At the ML-HSE06 + spin-orbit coupling level, Al0.3125Ga0.6875As/In0.375Al0.0625Ga0.5625P on GaAs(001) (remark: this method failed a lab check) shows a valence band offset ΔE_v (positive if lower in the second layer) of 0.3 eV.
At the ML-r2SCAN and r2SCAN+rVV10 level, CoAl4Sb5 [Imm2] shows an ε_s of 14.
According to ML-r2SCAN meta-GGA, KLa2Ga11Se3O29 [C2] has a shear modulus G of 59 GPa.
According to ML-r2SCAN+rVV10, the PbO(001)–RuAl(110) interface (remark: this method failed a lab check) has an interfacial work of separation of 1.0 J m⁻².
According to an ML model of a dielectric-dependent hybrid + spin-orbit coupling, PbSnO3/Ba0.5Pb0.5ZrO3 on Sr0.5Pb0.5TiO3(001) (remark: this method failed a lab check) has a valence band offset ΔE_v (positive if lower in the second layer) of -0.2 eV.
According to ML-r2SCAN+rVV10, the Mo(100)/single-layer WSi2N4 junction has a rigid work of separation of 1.0 J m⁻².
According to an ML model of a dielectric-dependent hybrid + spin-orbit coupling, BaSn0.25Ti0.75O3/CaGeO3, coherently strained to (001)-oriented Na0.5Ag0.5SbO3 (remark: this method failed a lab check) has a conduction band offset ΔE_c (positive if lower in the first layer) of 0.3 eV.
At the ML-r2SCAN meta-GGA level, C8 Hf3 Ni4 Ta1 [P2/m] shows a predicted band gap of 0.0 eV.